Learned estimates of DFT results for possibly hypothetical materials (not first-principles results).

Task: estimate the ML-HSE06 + spin-orbit coupling result for Si0.03125Ge0.96875/Al0.75Ga0.25As on In0.375Ga0.625As(001) (remark: this method failed a lab check).
Answer: conduction band offset Ec(Al0.75Ga0.25As) − Ec(Si0.03125Ge0.96875) 0.36 eV

Q: What does ML-HSE06 + spin-orbit coupling give for the interface of Al0.625In0.375P with AlSb0.1875P0.8125 grown on GaAs(001) (remark: this method failed a lab check)?
A: The conduction band offset Ec(AlP0.8125Sb0.1875) − Ec(In0.375Al0.625P) is -0.21 eV.

Task: estimate the ML-HSE06 + spin-orbit coupling result for the interface of Ga0.8125In0.1875As with In0.25Al0.5625Ga0.1875As grown on AlAs(001) (remark: this method failed a lab check).
Answer: conduction band offset Ec(In0.25Al0.5625Ga0.1875As) − Ec(In0.1875Ga0.8125As) 0.48 eV

Q: What does ML-HSE06 + spin-orbit coupling give for the interface of AlSb0.125As0.875 with Al0.5In0.5P grown on InP(001) (remark: this method failed a lab check)?
A: The conduction band offset Ec(In0.5Al0.5P) − Ec(AlAs0.875Sb0.125) is -0.04 eV.

Q: What does ML-HSE06 + spin-orbit coupling give for the interface of In0.375Al0.625As0.3125Sb0.6875 with In0.875Ga0.125As0.875Sb0.125 grown on GaSb(001) (remark: this method failed a lab check)?
A: The conduction band offset Ec(In0.875Ga0.125As0.875Sb0.125) − Ec(In0.375Al0.625As0.3125Sb0.6875) is -1.14 eV.

Q: What does ML-HSE06 + spin-orbit coupling give for the interface of InP0.625As0.375 with In0.75Al0.125Ga0.125As grown on GaSb(001) (remark: this method failed a lab check)?
A: The conduction band offset Ec(In0.75Al0.125Ga0.125As) − Ec(InAs0.375P0.625) is -0.13 eV.

Task: estimate the ML-HSE06 + spin-orbit coupling result for Hg0.625Mg0.375S0.8125Se0.1875/Hg0.1875Zn0.125Cd0.6875Se on ZnSe(001) (remark: this method failed a lab check).
Answer: conduction band offset Ec(Hg0.1875Zn0.125Cd0.6875Se) − Ec(Hg0.625Mg0.375S0.8125Se0.1875) 0.10 eV

Q: What does ML-HSE06 + spin-orbit coupling give for the interface of Al0.9375In0.0625P with ZnTe0.0625Se0.9375 grown on Zn0.1875Mg0.8125S(110) (remark: this method failed a lab check)?
A: The conduction band offset Ec(ZnSe0.9375Te0.0625) − Ec(In0.0625Al0.9375P) is 0.13 eV.

Task: estimate the ML-HSE06 + spin-orbit coupling result for the interface of AlSb with MgS0.5Se0.25Te0.25 grown on GaSb(110) (remark: this method failed a lab check).
Answer: conduction band offset Ec(MgS0.5Se0.25Te0.25) − Ec(AlSb) -0.41 eV

Task: estimate the ML-HSE06 + spin-orbit coupling result for the interface of Ga0.75Al0.25As with InP grown on InAs0.9375P0.0625(110) (remark: this method failed a lab check).
Answer: conduction band offset Ec(InP) − Ec(Al0.25Ga0.75As) 0.13 eV

Task: estimate the ML-HSE06 + spin-orbit coupling result for the interface of Al0.75In0.25Sb with In0.25Al0.75As0.1875Sb0.8125 grown on InAs(001) (remark: this method failed a lab check).
Answer: conduction band offset Ec(In0.25Al0.75As0.1875Sb0.8125) − Ec(In0.25Al0.75Sb) 0.03 eV

Task: estimate the ML-HSE06 + spin-orbit coupling result for Al0.25Ga0.75P/Al0.9375Ga0.0625P on In0.0625Ga0.9375P(001) (remark: this method failed a lab check).
Answer: conduction band offset Ec(Al0.9375Ga0.0625P) − Ec(Al0.25Ga0.75P) -0.41 eV